Surrogate-model predictions

At the estimated r²SCAN+rVV10 level, hexagonal Ru(10-10) on cubic LiF(100) (remark: this method failed a lab check: work of separation) shows a work of separation of 0.62 J/m².

At the estimated r²SCAN+rVV10 level, hexagonal Mn5Ge3(10-10) on cubic Nb3Au(110) shows a work of separation of 3.81 J/m².

According to estimated r²SCAN+rVV10, orthorhombic HfSi2(010) on trigonal Mg4Nb2O9(0001) (remark: this method failed a lab check: work of separation) has a work of separation of 1.17 J/m².

At the estimated r²SCAN+rVV10 level, P4/nmm LaCuOS(102) on Pm-3m ScF3(110) shows a work of separation of 0.86 J/m².

According to estimated r²SCAN+rVV10, orthorhombic FeAl6(111) on tetragonal Ta2Ni(101) has a work of separation of 4.33 J/m².

According to estimated r²SCAN+rVV10, Pm-3n Mo3Ge(100) on Fm-3m PrH2(111) has a work of separation of 2.48 J/m².

According to estimated r²SCAN+rVV10, trigonal CaZn2As2(0001) on cubic CsF(100) has a work of separation of 0.39 J/m².

According to estimated r²SCAN+rVV10, cubic PtSn2(110) on hexagonal LaCu2(10-10) has a work of separation of 2.14 J/m².

According to estimated r²SCAN+rVV10, tetragonal CaHBr(001) on cubic Rb2Se(110) has a work of separation of 0.18 J/m².

According to estimated r²SCAN+rVV10, tetragonal IrO2(110) on rhombohedral NiCl2(0001) (remark: this method failed a lab check: work of separation) has a work of separation of 0.37 J/m².

At the estimated r²SCAN+rVV10 level, CuAu(101) bonded to B-terminated TiB2(0001) (remark: this method has passed no lab check, and failed one on pairs that react) shows a work of separation of 3.31 J/m².

According to estimated r²SCAN+rVV10, Pm-3m NbO(100) on P63/mmc Sr(10-10) has a work of separation of 2.21 J/m².

According to estimated r²SCAN+rVV10, Fm-3m ZrC(100) on I4/mmm TaNi2(001) has a work of separation of 3.34 J/m².

According to estimated r²SCAN+rVV10, Li(110) on PbWO4(001) (scheelite structure) (remark: this method failed a lab check: a work of adhesion's change between two substrates) has a work of separation of 1.47 J/m².

According to estimated r²SCAN+rVV10, cubic LuMg(100) on tetragonal CuAu(001) has a work of separation of 3.77 J/m².

According to estimated r²SCAN+rVV10, monoclinic GaTe(20-1) on orthorhombic AlGaN2(010) [wurtzite (10-10)] has a work of separation of 0.34 J/m².